A fitted model's guesses for materials that may not exist (not calculations)

With ML-r2SCAN with hybrid band edges, we obtain for amorphous In0.6Si0.4O1.46N0.16 on a gallium nitride substrate (remark: a learned potential made the glass; this method failed a lab check) a CBO (In0.6Si0.4O1.46N0.16 relative to GaN) of -0.22 eV.
With ML-r2SCAN, we obtain for Ti2Cr3Ag5 (space group Cm, #8) a predicted bandgap energy of 0.00 eV.
Calculations on Rb4Ga2Te2S31 (space group Cmm2, #35) with ML-r2SCAN+rVV10 yield a ΔHf of -0.42 eV per atom.
With ML-r2SCAN, we obtain for the Cu–Te antisite pair in Cu2CTe3 (space group P1, #1) (charge: 0) an energy cost of swapping two nearby atoms of 2.39 eV.
With an ML model of a dielectric-dependent hybrid+SOC, we obtain for LaScO3/LaAlO3 on NaNbO3(001) (remark: this method failed a lab check) a valence band offset ΔEv (positive if lower in LaAlO3) of 0.08 eV.
With ML-r2SCAN, we obtain for SrAu4Zn2Al (space group R-3m) an ωp of 5.99 eV.
With ML-r2SCAN+rVV10, we obtain for MgPdAu2 (101) (space group I-4m2, #119) a γ_surf of 1.56 J/m2.
Calculations on the magnesium/zinc telluride (001) contact with ML-r2SCAN yield a specific interfacial energy of -0.42 J/m2.
Calculations on c-BN(110) with a cubic nickel monoaluminide (111) overlayer with ML-r2SCAN+rVV10 with HSE06 band edges (remark: this method failed a lab check) yield a Schottky barrier height for electrons of 2.81 eV.
With ML-r2SCAN+rVV10, we obtain for Mn2ZrS6 (space group P-3m1, #164) a ΔHf of -1.10 eV per atom.
With ML-r2SCAN, we obtain for Rb2K5O2Br3 (space group I4/mmm, #139) a total (electronic + ionic) dielectric constant of 9.7.
Calculations on CaYPtSi3 (space group Imm2) with ML-r2SCAN yield a shear modulus of elasticity of 54 GPa.
Calculations on scheelite calcium tungstate (112) with a trigonal nickel ditelluride (0001) overlayer with ML-r2SCAN+rVV10 with HSE06 band edges (remark: this method failed a lab check) yield a Schottky barrier height for electrons of 1.82 eV.
Calculations on a cubic magnesium stannide (111)/cubic cadmium sulfide (110) heterostructure with ML-r2SCAN+rVV10 with HSE06 band edges yield a valence band offset ΔEv (positive if lower in CdS) of 2.11 eV.
With ML-r2SCAN+rVV10 with HSE06 band edges, we obtain for rhenium(0001)/tin dioxide (110) a Schottky barrier height for electrons of -0.14 eV.
Calculations on Fe4K (100) (space group I4/m, #87) with ML-r2SCAN yield a work function of 2.41 eV.
With ML-r2SCAN, we obtain for a-(TiO2)0.453(ZrO2)0.384(Nb2O5)0.163 (remark: a learned potential made the glass) a static dielectric constant ε0 of 25.9.
With ML-r2SCAN+rVV10 with HSE06 band edges, we obtain for tetragonal copper cadmium germanium selenide (001) with an AuCu3-type TmIn3(111) overlayer (remark: this method failed a lab check; 4f levels left out) a Schottky barrier height for electrons of 0.08 eV.
With ML-r2SCAN+rVV10 with HSE06 band edges, we obtain for the silver(111)–ML gallium telluride interface (remark: this method failed a lab check) a Schottky barrier height for electrons of 0.42 eV.
Calculations on the Fe3Cu/amorphous hafnium oxide interface with ML-r2SCAN (remark: a learned potential made the glass; this method failed a lab check) yield an effective work function of the metal on the dielectric of 4.09 eV.
Calculations on SrLaSnSbO7 (space group Imma) (at 300 K) with ML-r2SCAN yield a kL (no isotope scattering) of 3.08 W m-1 K-1.
Calculations on As replacing Se in CsTeSe3 (space group P21/c, #14) with ML-HSE06 (remark: further charges may be stable) yield a trap level Et − Ev (0/-1) of 0.28 eV.
With ML-r2SCAN, we obtain for Ta21Se4S3 (space group C2/m) a ΔHf of -0.42 eV per atom.
Calculations on a neutral vacancy on the Cd sublattice in Pb2CdTeO6 (space group C2/c, #15) (Cd-rich) with ML-r2SCAN yield a defect formation enthalpy ΔHf of 4.47 eV.